Formula; Symmetry; Theory; Remark; Result
Cu2 Hf1 O4; P-1; ML-r2SCAN; -; enthalpy of formation -1.96 eV per atom
film of Os(0001) on rutile-structured SiO2(100); -; ML-r2SCAN+rVV10; this method failed a lab check; reversible work per unit area to separate the interface into two free surfaces 0.45 J/m²
Au1 Cl1 Er1 O16 S4; P1; ML-HSE06; 4f levels left out; predicted E_gap 2.21 eV
crystalline MoTiN2/HfSiO4; -; ML-r2SCAN; a learned potential made the glass; rigid work of separation 1.12 J/m²
As15 Mo4 Ti12; P4/mmm; ML-r2SCAN; -; compression modulus 139 GPa
a-Hf22.7La6.4Al6.4O64.5; -; ML-r2SCAN+rVV10; a learned potential made the glass; Young modulus 130 GPa
P4/nmm ThOTe(001) on Fm-3m BaSe(100); -; ML-r2SCAN+rVV10 with HSE06 band edges; -; VBO (film relative to the substrate) -0.29 eV
Co4 Fe4 Ni5; I4/m; ML-r2SCAN; -; compression modulus 203 GPa
Ba7Mo4PbCO22; R-3; ML-r2SCAN; -; electronic dielectric permittivity ε_el (r2SCAN meta-GGA) 4.32
ErH2/InGaP2(110) Schottky contact; -; ML-r2SCAN; -; areal energy density of the interface -0.10 J/m²
Hg3S2Se; R3m; ML-r2SCAN+rVV10; -; shear modulus of elasticity 12.9 GPa
a-In33.3Mg8.3O58.3; -; ML-r2SCAN+rVV10; a learned potential made the glass; Young modulus 112 GPa